Values estimated by a neural network (not first-principles results)

ML-r2SCANh run on Ge3As4 in P-43m (remark: without LO-TO splitting) finished: top zone-centre optical mode = 283 cm⁻¹
ML-HSE06 + SOC run on In0.0625Ga0.9375P0.1875Sb0.8125/Ge heterostructure, coherently strained to (001)-oriented GaP (remark: this method failed a lab check) finished: valence band offset (In0.0625Ga0.9375P0.1875Sb0.8125 relative to Ge) = 0.36 eV
ML-r2SCAN+rVV10 with HSE06 band edges run on R-3c Al2O3(0001) on P63/mmc CaIn2P2(0001) finished: valence band offset (Al2O3 relative to CaIn2P2) = -3.82 eV
ML-r2SCAN run on a-Si0.38Mg0.36B0.26OxNy (N/(N+O) = 0.23) (remark: a learned potential made the glass) finished: total dielectric constant (electronic + ionic) = 6.95
ML-r2SCAN+rVV10 run on P4/nmm BiOBr(001) on Pm-3m ScAl3(110) (remark: this method failed a lab check) finished: work of separation per unit area = 0.63 J/m^2
ML-r2SCAN run on Ti8Ir(100) in I4/mmm finished: vacuum work function = 3.47 eV
ML-r2SCAN+rVV10 run on Sr3Ge2PbS9 in C2/m, temperature: 300 finished: lattice contribution to the thermal conductivity at 300 K (directional average, single isotope per element, r2SCAN + BTE) = 0.60 W/m-K
ML-r2SCAN+rVV10 with HSE06 band edges run on ML BiOBr/Tl(0001) interface (remark: this method failed a lab check) finished: n-type barrier height = -0.52 eV
ML-r2SCAN+rVV10 with HSE06 band edges run on ML MoSi2N4/Pd(111) interface (remark: this method failed a lab check) finished: n-type barrier height = 0.70 eV
ML-r2SCAN run on zirconium monogermanide(100) in Pm-3m finished: specific surface energy = 0.70 J/m^2
ML-r2SCAN run on LuAu2ScS4 in Pmc2_1 finished: estimated bandgap = 1.86 eV
ML-r2SCAN run on WRu(201) in P4/mmm finished: specific surface energy = 3.07 J/m^2
ML-r2SCAN run on SrCaMg2B12Ru2 in Pmm2 finished: bulk modulus K = 180 GPa
ML-r2SCAN run on neodymium in P6_3/mmc, La in dilute solid solution finished: dissolution energy from the elemental solute = 0.20 eV
ML-r2SCAN with HSE06's shift run on a-Si0.39Ca0.26B0.18Al0.17OxNy (N/(N+O) = 0.48) (remark: a learned potential made the glass; this method failed a lab check) finished: estimated Tauc optical gap = 4.92 eV
ML-r2SCAN run on a-P0.45Mg0.31B0.24O1.795 (remark: a learned potential made the glass) finished: total dielectric constant (electronic + ionic) = 5.32
ML-HSE06 run on Cu2MgGeTe4 in I-42m, Al_Ge center (remark: further charges may be stable) finished: transition level ε(-/0) measured from the VBM = 0.04 eV
ML-r2SCAN+U run on K2FeGeO4 in Pca21 finished: modulus of rigidity = 23.5 GPa
ML-r2SCAN run on Ba2PtO4 in Pnma, (100) surface finished: specific surface energy = 0.61 J/m^2
ML-r2SCAN run on LiNb2GaGeO9 in P1 finished: effective mass of a hole (m*h) = 4.5 m₀
ML-r2SCAN with HSE06 band edges run on gallium(III) phosphate in P3_121, Cl_O center (remark: further charges may be stable) finished: transition level ε(0/+) measured from the VBM = 4.83 eV
ML-HSE06 run on AgHg2AlTe4 in I-42m, Rb_Hg center (remark: further charges may be stable) finished: transition level ε(-/0) measured from the VBM = 0.09 eV
ML-r2SCAN+U run on Ca3HfCrSbMoO12 in P2_1/c finished: estimated bandgap = 1.80 eV
ML-r2SCAN+rVV10 run on a-Si0.51Ca0.49OxNy (N/(N+O) = 0.82) (remark: a learned potential made the glass) finished: volumetric mass density = 2.97 g cm⁻³